These calculated values have been blurred a little, so none is exact.

Using approximate r²SCAN, we find that the (1 0 0) in-plane migration barrier for diffusion of interstitial copper in monoclinic hafnium(IV) oxide (1+ charge state) is about 1.8 eV.
Evaluating the three-dimensional migration energy for V_Ti-mediated Al_Ti diffusion in TiN (titanium(III) nitride) (remark: The lowest form has the vacancy as far from the guest as the definition allows, so they may repel, and be kept together only by the definition) with approximate r²SCAN gives 4.09 eV.
Note that the approximate r²SCAN three-dimensional migration energy for V_Au-mediated In_Au diffusion in Au (gold) is 0.32 eV.
We consider V_Ti-mediated Ag_Ti diffusion in TiN (titanium(III) nitride), for which the approximate r²SCAN three-dimensional migration energy is about 2.99 eV.
The table lists the approximate r²SCAN three-dimensional migration energy for diffusion of interstitial platinum in tetragonal strontium titanium trioxide (2+ charge state) as about 3.4 eV.
Within the approximate r²SCAN approximation, the three-dimensional migration energy for diffusion of interstitial potassium in ZnTe (zinc telluride) (1+ charge state) (remark: The lowest form's or the saddle's largest moves, in the smaller cell and then in HSE06, add up to over 0.8 Å, so HSE06's value is less sure) takes the value about 1.39 eV.
In the approximate r²SCAN description of diffusion of interstitial antimony in hexagonal lanthanum sesquioxide (1- charge state), the (0 0 1) in-plane migration barrier is about 0.3 eV.
We consider diffusion of interstitial tin in ordered crystalline indium gallium zinc oxide (4+ charge state) (remark: In r2SCAN a form with the displaced host atom further from the guest, or the host further rearranged, lies up to 0.9 eV below the lowest compact form), for which the approximate HSE06 ΔEm ([0 1 0] direction) is 1.58 eV.
Question: For diffusion of interstitial zirconium in cuprite red copper oxide (2+ charge state) (remark: r2SCAN's barrier changed by -0.39 eV from the smaller supercell to the larger, so it may not be converged in the cell's size; In r2SCAN another form that isn't compact lies up to 0.2 eV below the one that the barrier counts from; The lowest form's or the saddle's largest moves, in the smaller cell and then in HSE06, add up to over 0.8 Å, so HSE06's value is less sure; At the highest saddle the closed shell isn't the lowest electronic state), what is the three-dimensional migration energy in approximate r²SCAN? Answer: 0.41 eV.
Q: What is the approximate HSE06 three-dimensional migration energy for V_O-mediated C_O diffusion in α-quartz silicon(IV) oxide (neutral charge state, unpaired electrons: 2) (remark: The r2SCAN search in the smaller supercell gave a path whose top lies 0.2 eV above this path's highest saddle in that same cell)? A: 4.92 eV.
Modelling diffusion of interstitial helium in ordered ferroelectric Hf0.5Zr0.5O2 (neutral charge state) with approximate HSE06, one finds that the (0 1 0) in-plane migration barrier is 1.58 eV.
Going by approximate r²SCAN, the three-dimensional migration energy for V_Si-mediated Se_Si diffusion in 3C-carborundum (1+ charge state, unpaired electrons: 1) should be 6.29 eV.
For a system consisting of diffusion of interstitial zirconium in bulk 2H-moly disulfide (neutral charge state) (remark: In r2SCAN a form with the displaced host atom further from the guest, or the host further rearranged, lies up to 0.3 eV below the lowest compact form), the approximate r²SCAN (0 0 1) in-plane migration barrier is about 1.15 eV.
The three-dimensional migration energy that approximate HSE06 assigns to Zr migration by the interstitial mechanism in GaAs (F-43m, zinc-blende, charge +2, unpaired electrons: 2) (remark: The search reached its limit of time before it had tried every likely hop, so a lower path is likelier than usual; If the spin changes on the way, to 0 unpaired electrons, the barrier in r2SCAN could be as low as 1.20 eV; If the spin changes on the way, to 0 unpaired electrons, the barrier in HSE06 could be as low as 1.32 eV) is about 1.95 eV.
This section concerns diffusion of interstitial phosphorus in zircon-type ZrSiO4 (1- charge state), whose ΔEm ([0 0 1] direction) in approximate HSE06 is about 0.9 eV.
